{"compound": "La2SnS5", "space_group": "Pbam, No. 55", "system": "Sb(Sn) center", "method": "ML-DD-RSH-CAM", "remark": "further charges may be stable", "transition level above valence band (+1/0) [eV]": 0.42}
{"compound": "U3Si2C2", "space_group": "I4/mmm, No. 139", "method": "ML-r2SCAN", "bulk modulus [GPa]": 126}
{"compound": "Sr2Zn2Ga", "space_group": "C2/c, No. 15", "method": "ML-r2SCAN", "bulk modulus [GPa]": 37.1}
{"compound": "Sc5SeS5", "space_group": "C2/m, No. 12", "system": "V(Se)^{0} center, Se-rich", "method": "ML-r2SCAN", "formation energy [eV]": 4.07}
{"compound": "monolayer GaSe on ZrN(100)", "method": "ML-r2SCAN+rVV10 with HSE06 band edges", "remark": "this method failed a lab check", "electron barrier [eV]": 0.47}
{"compound": "VTe2Br2", "space_group": "C2/m, No. 12", "system": "(111) facet", "method": "ML-r2SCAN+D4", "surface energy [J/m2]": 0.17}
{"compound": "Co2La2Si3O12", "space_group": "P21/c, No. 14", "method": "ML-r2SCAN", "electronic permittivity by r2SCAN": 4.36}
{"compound": "BaNiS2", "space_group": "Cmcm, No. 63", "system": "(010) facet", "method": "ML-r2SCAN", "surface energy [J/m2]": 0.46}
{"compound": "Y3Ni7Si4", "space_group": "C2/m, No. 12", "system": "V(Y)^{0} center, Y-rich", "method": "ML-r2SCAN", "formation energy [eV]": 3.53}
{"compound": "CuHg2GaS4", "space_group": "I-4, No. 82", "system": "Li(Hg) center, in the growth environment that most promotes this defect", "method": "ML-r2SCAN with HSE06 band edges", "remark": "further charges may be stable", "formation energy with Fermi level in mid gap [eV]": 0.22}
{"compound": "Ge(001) contacted by Hf3Rh5", "method": "ML-r2SCAN", "interface energy [J/m²]": 0.76}
{"compound": "Tm6Ni13Zn3", "space_group": "R-3m", "method": "ML-r2SCAN", "formation energy [eV/atom]": -0.46}